ML-r2SCAN gives InMgTe (space group #13) a bulk modulus of 29.2 GPa.
ML-r²SCAN with HSE06's shift predicts that melt-quenched amorphous germanium-arsenic-antimony-selenium (4 at.% Ge, 11 at.% As, 8 at.% Sb and 77 at.% Se) (remark: a learned potential made the glass; this method failed a lab check) has a predicted Tauc gap of 1.44 eV.
ML-HSE06 gives Co₃FeIn₃TeO₁₄ (space group #225) a predicted band gap of 0.69 eV.
ML-PBEsol gives Pt₂LuGe (211) (space group #62) a work function of 4.39 eV.
ML-HSE06 predicts that RhCu₃Ti₂S₆ (space group #143) has a predicted band gap of 0.78 eV.
ML-r2SCAN predicts that F in Pt at 850 K has a free energy of segregation to grain boundaries of -0.58 eV.
ML-r²SCAN+rVV10 with HSE06 band edges predicts that tetragonal Sr₄P₂O (001)/tetragonal PtS (112), coincidence cell 2 has a valence offset (film less substrate) of -0.03 eV.
ML-HSE06 predicts that a Ti_Se center in ordered W₀.₅Mo₀.₅Se₂ (space group #187) (remark: further charges may be stable) has a transition level above valence band (+1/0) of 0.39 eV.